Machine-learning estimates for known or invented materials (not first-principles results).

According to ML-r2SCAN with HSE06's shift, amorphous Al62Cu38 oxide (remark: a learned potential made the glass; this method failed a lab check) has an estimated Tauc optical gap of 3.94 eV. At the ML-r2SCAN with HSE06's shift level, amorphous Ge–Sb–Se (18 at.% Ge, 16 at.% Sb and 66 at.% Se) (remark: a learned potential made the glass; this method failed a lab check) shows an estimated Tauc optical gap of 1.67 eV. According to ML-r2SCAN with HSE06's shift, amorphous Ge0.62W0.38Ox (remark: a learned potential made the glass; this method failed a lab check) has an estimated Tauc optical gap of 4.40 eV. According to ML-r2SCAN with HSE06's shift, amorphous Mg0.46In0.33Si0.21Ox (remark: a learned potential made the glass; this method failed a lab check) has an estimated Tauc optical gap of 3.48 eV. According to ML-r2SCAN with HSE06's shift, amorphous Si-Y-O-N (cation ratio Si:Y = 76:24, N/(N+O) = 0.33) (remark: a learned potential made the glass; this method failed a lab check) has an estimated Tauc optical gap of 5.01 eV. At the ML-r2SCAN with HSE06's shift level, amorphous Si–Sb–S (25 at.% Si, 8 at.% Sb and 67 at.% S) (remark: a learned potential made the glass; this method failed a lab check) shows an estimated Tauc optical gap of 2.57 eV. At the ML-r2SCAN with HSE06's shift level, amorphous Hf–As–P–Te (46 at.% Hf, 12 at.% As, 10 at.% P and 32 at.% Te) (remark: a learned potential made the glass; this method failed a lab check) shows an estimated Tauc optical gap of 1.99 eV. According to ML-r2SCAN with HSE06's shift, amorphous Mg0.46Sn0.41Ge0.13Ox (remark: a learned potential made the glass; this method failed a lab check) has an estimated Tauc optical gap of 3.10 eV. According to ML-r2SCAN with HSE06's shift, amorphous silicon germanium hafnium oxide (Ge/(Si+Ge+Hf) = 0.09, Hf/(Si+Ge+Hf) = 0.08) (remark: a learned potential made the glass; this method failed a lab check) has an estimated Tauc optical gap of 6.45 eV. At the ML-r2SCAN with HSE06's shift level, amorphous As–Te–S (6 at.% As, 26 at.% Te and 68 at.% S) (remark: a learned potential made the glass; this method failed a lab check) shows an estimated Tauc optical gap of 1.15 eV. According to ML-r2SCAN with HSE06's shift, amorphous Bi0.51Si0.46Zr0.03Ox (remark: a learned potential made the glass; this method failed a lab check) has an estimated Tauc optical gap of 4.03 eV. At the ML-r2SCAN with HSE06's shift level, amorphous Ge–Si–As–Se (34 at.% Ge, 13 at.% Si, 33 at.% As and 20 at.% Se) (remark: a learned potential made the glass; this method failed a lab check) shows an estimated Tauc optical gap of 0.76 eV. According to ML-r2SCAN with HSE06's shift, amorphous Hf0.66Y0.31La0.03Ox (remark: a learned potential made the glass; this method failed a lab check) has an estimated Tauc optical gap of 5.51 eV. According to ML-r2SCAN with HSE06's shift, amorphous In–Ga–As–Te (25 at.% In, 21 at.% Ga, 26 at.% As and 28 at.% Te) (remark: a learned potential made the glass; this method failed a lab check) has an estimated Tauc optical gap of 0.61 eV. At the ML-r2SCAN with HSE06's shift level, amorphous As74Sr18Na8 oxide (remark: a learned potential made the glass; this method failed a lab check) shows an estimated Tauc optical gap of 4.41 eV. At the ML-r2SCAN with HSE06's shift level, amorphous Al55Ga45 oxide (remark: a learned potential made the glass; this method failed a lab check) shows an estimated Tauc optical gap of 4.17 eV.